- SiNi3SbPt11 (P2/m): ML-r2SCAN magnetisation 0.19 T
- CuGeOs$_{5}$V$_{3}$ (R3m): ML-r2SCAN magnetisation 0.03 T
- Al$_{2}$CoSe$_{4}$ (I-42m): ML-r²SCAN+rVV10 magnetisation 0.00 T
- FeO$_{5}$ScV (Cc): ML-r²SCAN+U magnetisation 0.00 T
- FeAl8Au7O28 (P1): ML-r2SCAN magnetisation 0.08 T
- Ga$_{3}$S$_{8}$SbTe$_{6}$V$_{5}$ (P2/c): ML-r²SCAN+rVV10 magnetisation 0.13 T
- CrLa$_{31}$N$_{32}$ (Pm-3m): ML-r2SCAN magnetisation 0.02 T
- MnV$_{6}$Zn (R-3m): ML-r2SCAN magnetisation 0.02 T